Output of a DFT surrogate for possibly hypothetical materials (not first-principles results).

When Immm CsS(011) covered by P4/nmm Bi₂OS₂(001) is calculated with ML-r2SCAN+rVV10 with HSE06 band edges, the valence-band edge of Bi₂OS₂ above that of CsS is -0.82 eV.
When the (10-1) surface of Cs3Er2IrS6 (C2/m) is calculated with ML-DFT (r2SCAN) (remark: 4f levels left out), the VBM depth below vacuum is 3.38 eV.